Machine-learning estimates, not calculations

## HZO (Pc, no. 7), defect pair of Be at an interstitial site and an O self-interstitial, atomically ordered alloy
ML-estimated DFT-HSE06 results
remark: shallow levels aren't counted
transition level (0/2−) below E$_{c}$: 0.84 eV

## carbon (Fd$\bar{3}$m, no. 227), defect pair of substitutional Al and O at an interstitial site
ML-DFT-HSE06 results
remark: shallow levels aren't counted
acceptor level (0/1−) below E$_{c}$: 3.26 eV

## monoclinic zirconium dioxide, defect pair of Ag on the Zr site and Ga on the Zr site
ML-predicted DFT-HSE06 results
remark: shallow levels aren't counted
donor level (1+/0) below E$_{c}$: 4.76 eV

## anatase (titanium dioxide), defect pair of Cl on the O site and Ga on the O site
estimated DFT-HSE06 results
remark: shallow levels aren't counted
transition level (8+/6+) below E$_{c}$: 2.92 eV

## zinc-blende GaAs (F-43m), C on As's site next to Ti on Ga's site
ML-DFT-HSE06 results
remark: shallow levels aren't counted
acceptor level (0/1−) below E$_{c}$: 0.37 eV

## hexagonal La2O3 (P-3m1), Be on La's site next to Y on La's site
ML-DFT-HSE06 results
remark: shallow levels aren't counted
transition level (1+/1−) below E$_{c}$: 4.21 eV

## hexagonal boron nitride, defect pair of Mg on the B site and Ti on the B site
ML-DFT-HSE06 results
remark: shallow levels aren't counted
double donor level (2+/1+) below E$_{c}$: 5.27 eV

## diamond-cubic Ge (Fd-3m), As on Ge's site next to Au on Ge's site
ML-predicted DFT-HSE06 results
remark: shallow levels aren't counted
acceptor level (0/1−) below E$_{c}$: 0.31 eV

## α-quartz silica (P3$_{2}$21, no. 154), defect pair of C on the Si site and antisite Si on the O sublattice
estimated DFT-HSE06 results
remark: shallow levels aren't counted
donor level (1+/0) below E$_{c}$: 4.67 eV

## gallium nitride, defect pair of Ti on the Ga site and W on the Ga site
surrogate DFT-HSE06 results
remark: shallow levels aren't counted
transition level (4+/3+) below E$_{c}$: 2.47 eV

## β-silicon nitride (P6$_{3}$/m, no. 176), defect pair of Sb on the Si site and H at an interstitial site
ML-predicted DFT-HSE06 results
remark: shallow levels aren't counted
transition level (0/2−) below E$_{c}$: 1.4 eV

## IGZO (P2/m, no. 10), defect pair of Fe on the In site and H at an interstitial site, atomically ordered alloy
surrogate DFT-HSE06 results
remark: shallow levels aren't counted
double donor level (2+/1+) below E$_{c}$: 2.95 eV

## cubic scandia, defect pair of Mg on the Sc site and P on the Sc site
ML-estimated DFT-HSE06 results
remark: shallow levels aren't counted
transition level (1+/1−) below E$_{c}$: 1.58 eV

## rhombohedral LAO (R$\bar{3}$c, no. 167), defect pair of Re on the La site and H at an interstitial site
ML-predicted DFT-HSE06 results
remark: shallow levels aren't counted
acceptor level (0/1−) below E$_{c}$: 1.35 eV

## bixbyite indium(III) oxide, defect pair of Be on the In site and C on the In site
surrogate DFT-HSE06 results
remark: shallow levels aren't counted
double donor level (2+/1+) below E$_{c}$: 1.72 eV

## gallium antimonide, defect pair of Ca on the Ga site and a Ga vacancy
estimated DFT-HSE06 results
remark: shallow levels aren't counted
double acceptor level (1−/2−) below E$_{c}$: 0.57 eV

## MgO (Fm-3m), C on O's site next to In on Mg's site
ML-predicted DFT-HSE06 results
remark: shallow levels aren't counted
transition level (5+/3+) below E$_{c}$: 5.37 eV

## hafnium silicate (I4$_{1}$/amd, no. 141), defect pair of a Hf vacancy and a Si vacancy
ML-estimated DFT-HSE06 results
remark: shallow levels aren't counted
double donor level (2+/1+) below E$_{c}$: 6.64 eV

## bixbyite yttria, defect pair of Cl on the O site and Hf on the Y site
ML-predicted DFT-HSE06 results
remark: shallow levels aren't counted
acceptor level (0/1−) below E$_{c}$: 0.3 eV

## silicon, defect pair of substitutional Ag and substitutional Al
ML-estimated DFT-HSE06 results
remark: shallow levels aren't counted
acceptor level (0/1−) below E$_{c}$: 0.52 eV

## zincblende SiGe, defect pair of B on the Ge site and O on the Ge site, atomically ordered alloy
estimated DFT-HSE06 results
remark: shallow levels aren't counted
acceptor level (0/1−) below E$_{c}$: 0.42 eV

## monoclinic hafnia, defect pair of Lu on the Hf site and Mn at an interstitial site
estimated DFT-HSE06 results
remark: shallow levels aren't counted
transition level (4+/3+) below E$_{c}$: 4.8 eV

## alpha-aluminum oxide (R$\bar{3}$c, no. 167), defect pair of La on the Al site and Ta on the Al site
estimated DFT-HSE06 results
remark: shallow levels aren't counted
double acceptor level (1−/2−) below E$_{c}$: 0.74 eV

## zinc selenide, defect pair of C on the Se site and Sc on the Zn site
estimated DFT-HSE06 results
remark: shallow levels aren't counted
acceptor level (0/1−) below E$_{c}$: 1.75 eV